Neural-network predictions (not simulated directly):

rhombohedral Sb (space group R-3m), isolated Ge impurity by ML-r2SCAN+rVV10 → solution energy relative to the elemental solute 0.27 eV